# Properties predicted by machine learning for materials that may not exist (not simulated directly)

Co4Si (Cmmm) by ML-DFT-r2SCAN → bulk modulus B 206 GPa